Estimates from a network trained on simulations:

(20-1)-oriented Pu2YTl3Se6 surface (C2/m, #12)
functional: ML-r2SCAN+rVV10
VBM depth below vacuum: 4.16 eV

(110)-oriented RhPbNaO4 surface (Imma, #74)
functional: ML-r²SCAN
VBM depth below vacuum: 4.69 eV

C10H17N5O5 (P21), (101) surface
functional: ML-r2SCAN+rVV10
VBM depth below vacuum: 5.92 eV

(010)-oriented MnZn2S3 surface (Cc, #9)
functional: ML-r2SCAN+rVV10
VBM depth below vacuum: 6.13 eV

AlInF6 (Fm-3m), (100) surface
functional: ML-r²SCAN
VBM depth below vacuum: 10.01 eV

(102)-oriented Ga4GeSb2Te surface (I-42m, #121)
functional: ML-r2SCAN+rVV10
VBM depth below vacuum: 4.82 eV

(001)-oriented Si2GeAu12Se24 surface (I4/m, #87)
functional: ML-r2SCAN+rVV10
VBM depth below vacuum: 5.55 eV

(100)-oriented GaCoSe3 surface (Pnma, #62)
functional: ML-r²SCAN
VBM depth below vacuum: 5.52 eV

Ga4GeSb2S (P-1), (010) surface
functional: ML-r2SCAN+rVV10
VBM depth below vacuum: 4.84 eV

BaFe(SeO3)2 (P21/c), (001) surface
functional: ML-r2SCAN+rVV10
VBM depth below vacuum: 4.16 eV

(01-18)-oriented BaCs4I6 surface (R-3c, #167)
functional: ML-r²SCAN
VBM depth below vacuum: 5.57 eV

LiSrAsO4 (P63), (10-11) surface
functional: ML-r²SCAN
VBM depth below vacuum: 5.58 eV

(001)-oriented C16H16N6O8 surface (C2, #5)
functional: ML-r2SCAN+U
VBM depth below vacuum: 5.82 eV

(13-3)-oriented C12H22O4 surface (P-1, #2)
functional: ML-r2SCAN+rVV10
VBM depth below vacuum: 5.77 eV

MgW2MoN6 (P63/mmc), (20-21) surface
functional: ML-DFT-LDA
VBM depth below vacuum: 4.78 eV

(010)-oriented Cd3Ag2SiSe6 surface (Cc, #9)
functional: ML-r²SCAN
VBM depth below vacuum: 5.76 eV